Surrogate-model predictions

- SnO [P4/nmm], W migration by the interstitial mechanism, tetragonal, charge +4: estimated r²SCAN migration barrier 1.27 eV
- AlAs, migration of the Si interstitial, charge state +4: ML-predicted HSE06 migration barrier 2.02 eV
- bixbyite Y2O3, migration of the Pd interstitial, charge state +3: ML-predicted r²SCAN migration barrier 1.63 eV
- β-Ga2O3, P–vacancy pair moving on the Ga sublattice, charge state -3: surrogate HSE06 migration barrier 3.26 eV